Rough figures, taken from calculations and perturbed at random

- 2H-AlN, oxygen incorporated on the nitrogen sublattice next to silicon incorporated on the aluminum sublattice: approximate HSE06 hybrid DFT binding energy (positive if they attract) (O_N(+1) + Si_Al(+1) → O_N–Si_Al(+2)) -1.25 eV
- beta-Ga2O3, lithium incorporated on the gallium sublattice next to nitrogen incorporated on the oxygen sublattice: approximate HSE06 hybrid DFT binding energy (positive if they attract) (Li_Ga(-2) + N_O(-1) → Li_Ga–N_O(-3)) -1.5 eV
- monoclinic ZrO2 [P21/c], Hf on Zr's site next to Mg on Zr's site: approximate HSE06 hybrid DFT (remark: the host may rearrange around Hf_Zr–Mg_Zr(+1); the host may rearrange around Mg_Zr(+1)) binding energy (positive if they attract) (Hf_Zr(0) + Mg_Zr(+1) → Hf_Zr–Mg_Zr(+1)) 0.21 eV
- ferroelectric orthorhombic HfO2, carbon incorporated on the oxygen sublattice next to strontium incorporated on the hafnium sublattice: approximate HSE06 hybrid DFT binding energy (positive if they attract) (C_O(-1) + Sr_Hf(-2) → C_O–Sr_Hf(-3)) -0.76 eV